Properties predicted by machine learning.

NaF(110) (rock salt structure)–Mo(110) interface
functional: ML-r2SCAN+rVV10 with HSE06 band edges
electron barrier: 2.53 eV